Rough figures, taken from calculations and perturbed at random

Task: estimate the approximate r2SCAN result for Fe migration by the interstitial mechanism in InGaZnO4 (space group P2/m) (ordered crystalline, charge +3, unpaired electrons: 5).
Answer: migration barrier along [0 1 0] 1.61 eV

Q: What does approximate r2SCAN give for C_i migration in BN (space group P6_3/mmc) (hexagonal, neutral, unpaired electrons: 2)?
A: The energy barrier for migration within the (0 0 1) plane is 0.73 eV.

Task: estimate the approximate r2SCAN result for Ag migration by the interstitial mechanism in Al2O3 (space group C2/m) (θ-phase, charge +1) (remark: The lowest form's or the saddle's largest moves, in the smaller cell and then in HSE06, add up to over 0.8 Å, so HSE06's value is less sure).
Answer: migration barrier along [0 1 0] 0.15 eV

Task: estimate the approximate HSE06 result for C_i migration in BeO (space group P6_3mc) (wurtzite, -2 charge state).
Answer: Em (3D) 1.8 eV

Q: What does approximate r2SCAN give for Zr migration by the interstitial mechanism in CdTe (space group F-43m) (zinc-blende, charge +4)?
A: The Em (3D) is 1.98 eV.

Q: What does approximate r2SCAN give for vacancy-assisted diffusion of substitutional F on O sites in ZnO (space group P6_3mc) (wurtzite, +3 charge state) (remark: The guest and the vacancy have formal charges of one sign, so they may repel, and be kept together only by the definition; The lowest form's or the saddle's largest moves, in the smaller cell and then in HSE06, add up to over 0.8 Å, so HSE06's value is less sure)?
A: The energy barrier for migration within the (0 0 1) plane is 0.81 eV.

Q: What does approximate r2SCAN give for vacancy-assisted diffusion of substitutional Ag on Au sites in Au (space group Fm-3m) (fcc)?
A: The Em (3D) is 0.67 eV.

Task: estimate the approximate HSE06 result for Ge_i migration in AlN (space group P6_3mc) (wurtzite, neutral).
Answer: energy barrier for migration within the (0 0 1) plane 0.97 eV